Crystal & Symmetry & System & Functional & Energy of formation [eV] \\
\hline
InZrAg₂ & Fm-3m & neutral vacancy on the Zr sublattice, Zr-rich & ML-r2SCAN & 0.62 \\
Ga₂GeSe & I4₁/amd & neutral vacancy on the Se sublattice, Se-rich & ML-r2SCAN+rVV10 & 3.13 \\